crystal & space group & case & theory & VBM depth below vacuum [eV] \\
\hline
Ca$_{2}$P$_{2}$O$_{7}$(001) surface & #62 & from the bulk band edges & ML-DFT-r2SCAN & 7.3 \\
BiRuO$_{4}$(110) surface & #15 & from the bulk band edges & ML-DFT-r2SCAN & 5.1 \\
NaMn$_{3}$O$_{7}$(0001) surface & #148 & from the bulk band edges & ML-DFT-HSE06 & 6.5 \\
YFe$_{2}$O$_{5}$(011) surface & #14 & from the bulk band edges & ML-r²SCAN+U & 6.1 \\